Estimated by a model fitted to DFT

Pd3Te2 (010) (Cmcm) on a Pr2O2Se (01-11) (P-3m1) substrate | estimated r²SCAN+rVV10 (remark: this method failed a lab check: work of separation) | work of separation: 0.96 J/m²
Im-3m Cr(111) on Fm-3m ScSb(100) | estimated r²SCAN+rVV10 | work of separation: 2.06 J/m²
CuAl (11-2) (C2/m) on a Hf2Si (101) (I4/mcm) substrate | estimated r²SCAN+rVV10 | work of separation: 3.42 J/m²
YAg (100) (Pm-3m) on a ZrO2 (001) (P4_2/nmc) substrate | estimated r²SCAN+rVV10 (remark: this method failed a lab check: work of separation) | work of separation: 2.82 J/m²
CaAg (010) (Cmcm) on a NiAs (10-11) (P6_3/mmc) substrate | estimated r²SCAN+rVV10 | work of separation: 2.06 J/m²
NbGe2 (10-11) (P6_222) on a Co (10-10) (P6_3/mmc) substrate | estimated r²SCAN+rVV10 | work of separation: 3.42 J/m²
V (110) on TiSi2 (001) (C49 structure) | estimated r²SCAN+rVV10 (remark: this method has passed no lab check, and failed one on pairs that react) | work of separation: 4.16 J/m²
TiGe2 (111) (Fddd) on a TaIrTe4 (001) (Pmn2_1) substrate | estimated r²SCAN+rVV10 | work of separation: 0.51 J/m²
Fm-3m InTe(111) on P63mc CdSe(0001)B | estimated r²SCAN+rVV10 (remark: this method failed a lab check: work of separation) | work of separation: 0.68 J/m²
Ru (10-11) (P6_3/mmc) on a Nb5Si3 (100) (I4/mcm) substrate | estimated r²SCAN+rVV10 | work of separation: 5.09 J/m²
NdSe (100) (Fm-3m) on a NbAu2 (11-20) (P6/mmm) substrate | estimated r²SCAN+rVV10 | work of separation: 2.13 J/m²
Ta2Si (101) (I4/mcm) on a WC (10-10) (P-6m2) substrate | estimated r²SCAN+rVV10 | work of separation: 4.57 J/m²
Hf(0001) on ZrO2(101) (tetragonal zirconia structure) | estimated r²SCAN+rVV10 (remark: this method failed a lab check: a work of adhesion's change between two substrates) | work of separation: 2.35 J/m²
P-6m2 WN(10-10) on P6422 TaSi2(0001) | estimated r²SCAN+rVV10 | work of separation: 2.41 J/m²
TaNi3 (010) (Pmmn) on a TiRe (100) (Pm-3m) substrate | estimated r²SCAN+rVV10 | work of separation: 6.97 J/m²
Sc3InN (110) (Pm-3m) on a Ta5Si3 (110) (I4/mcm) substrate | estimated r²SCAN+rVV10 | work of separation: 2.57 J/m²
RuIn3 (001) (P4_2/mnm) on a C (100) (Fd-3m) substrate | estimated r²SCAN+rVV10 | work of separation: 1.76 J/m²
CuAu(101) on PdCoO2(01−11) (delafossite structure) | estimated r²SCAN+rVV10 (remark: this method has passed no lab check, and failed one on pairs that react) | work of separation: 1.77 J/m²
Cu (001) on Ti-terminated Ti3SiC2 (0001) (312 MAX type) | estimated r²SCAN+rVV10 (remark: this method has passed no lab check, and failed one on pairs that react) | work of separation: 4.29 J/m²
P63/mmc Co(10-11) on P31c Si3N4(10-10) | estimated r²SCAN+rVV10 (remark: this method failed a lab check: work of separation) | work of separation: 2.7 J/m²
GdSb (100) (Fm-3m) on a SrCuAs (0001) (P6_3/mmc) substrate | estimated r²SCAN+rVV10 (remark: this method failed a lab check: work of separation) | work of separation: 0.81 J/m²
SrSnO3 (010) (Pnma) on a XeF4 (10-2) (P2_1/c) substrate | estimated r²SCAN+rVV10 | work of separation: 0.83 J/m²
LiI (111) (Fm-3m) on a BaTiF6 (11-20) (R-3m) substrate | estimated r²SCAN+rVV10 | work of separation: 0.39 J/m²
NaO (10-10) (P-62m) on a TiO2 (100) (P4_2/mnm) substrate | estimated r²SCAN+rVV10 | work of separation: 1.17 J/m²